Machine-learning estimates, not calculations

C (space group Fd-3m), mobile interstitial O with charge -2, diamond-cubic by ML-r2SCAN -> long-range migration barrier 2.8 eV
crystalline InGaZnO4, with Ga and Zn ordered in rows, Fe on Zn's site next to S on O's site by ML-HSE06 (remark: shallow levels aren't counted) -> transition level above valence band (+1/0) 2.09 eV
2H-MoS2, Si on the Mo sublattice and O substituting for S side by side by ML-HSE06 -> binding energy at E_F = mid-gap 0.24 eV
TiN (space group Fm-3m), vacancy-assisted Sb on N sites (with V_N), rock-salt by estimated r2SCAN -> hopping barrier for long-range diffusion 3.77 eV
α-Al2O3, 1NN complex of the Nb-on-Al substitution with the C_O substitutional defect by estimated HSE06 (remark: shallow levels aren't counted) -> thermodynamic +5/+4 level above the valence band 1.33 eV
monoclinic HfO2 (space group P21/c), nickel interstitial beside an yttrium atom occupying a hafnium site by ML-predicted HSE06 -> pair binding energy at total charge -2 0.06 eV
α-quartz SiO2 (space group P3221), Be on Si's site next to interstitial O by ML-HSE06 -> complex binding energy for total charge -1 2.16 eV
beta-Ga2O3 (space group C2/m), As on Ga's site next to interstitial vanadium (V, which isn't a vacancy) by ML-DFT-HSE06 -> E_b (isolated defects minus complex) for (As_Ga–vanadium_i)^{••} from As_Ga^{×} + vanadium_i^{••} 0.51 eV
bixbyite In2O3 (space group Ia-3), Be_In-Cu_i pair by estimated HSE06 (remark: shallow levels aren't counted) -> +1/0 level below the conduction band minimum 0.49 eV
monoclinic ZrO2, Si_Zr-W_Zr pair by ML-HSE06 -> pair binding energy at total charge +2 0.68 eV
β-Si3N4, single Ta atom replacing Si adjacent to substitutional Hf on the Si site by surrogate HSE06 -> reaction energy gain for Hf_Si(0) + Ta_Si(-1) → Hf_Si–Ta_Si(-1) 1 eV
rutile TiO2, C_O substitutional defect paired with the O vacancy at nearest-neighbour distance by ML-predicted HSE06 (remark: shallow levels aren't counted) -> thermodynamic 0/-2 level above the valence band 3.31 eV
zinc-blende GaAs, interstitial Ni atom adjacent to a vacancy left by a missing As atom by estimated HSE06 -> binding energy, neutral complex from neutral partners 1.24 eV
fluorite CaF2, Lu on the Ca sublattice directly beside the Ga-on-F substitution by surrogate HSE06 -> binding energy when E_F lies at the conduction band's bottom 0.78 eV
zinc-blende AlAs, complex of Re substituting for Al and the Mo_Al substitutional defect at nearest-neighbour separation by ML-HSE06 -> neutral binding energy 0.42 eV
zinc-blende InP (space group F-43m), nearest-neighbor pair of W at an In site and Re substituting for In by ML-predicted HSE06 -> charge-neutral pair binding energy 0.38 eV
HfZrO4 (space group Pc), Al on Hf's site next to W on Hf's site, an ordered alloy by ML-estimated HSE06 (remark: shallow levels aren't counted) -> thermodynamic charge transition level (-4/-5) from the valence band 5.39 eV
wurtzite AlN, nearest-neighbor pair of a hydrogen atom at an interstitial site and a Mn_Al substitution by ML-HSE06 (remark: shallow levels aren't counted) -> +1/0 charge-state transition energy above the VBM 1.53 eV
zinc-blende SiGe (space group F-43m), one Bi atom in place of a host Si atom paired with the O_i defect at nearest-neighbour distance, an ordered alloy by ML-HSE06 -> binding energy for Bi_Si(+1) + O_i(0) → Bi_Si–O_i(+1) 0.05 eV
2H-WSe2 (space group P63/mmc), La on W's site next to N on Se's site by ML-predicted HSE06 -> reaction energy gain for La_W(-1) + N_Se(-1) → La_W–N_Se(-2) 0.18 eV
SiC (space group F-43m), N on Si moving with a neighbouring V_Si carrying total charge +2, 3C by ML-predicted r2SCAN -> kinetic barrier to long-range diffusion 6.59 eV
HfSiO4 (space group I41/amd), nearest-neighbour pair of Sc on the Si sublattice and the La-on-Hf substitution by surrogate HSE06 (remark: shallow levels aren't counted) -> -1/-2 level below the conduction band minimum 5.98 eV
wurtzite GaN (space group P63mc), nearest-neighbor pair of an extra, interstitial sodium atom and gallium on the nitrogen site by ML-predicted HSE06 (remark: shallow levels aren't counted) -> transition level above valence band (+3/+2) 0.76 eV
Si-I, bismuth on the silicon site next to interstitial manganese by ML-predicted HSE06 (remark: shallow levels aren't counted) -> transition level above valence band (+2/+1) 0.63 eV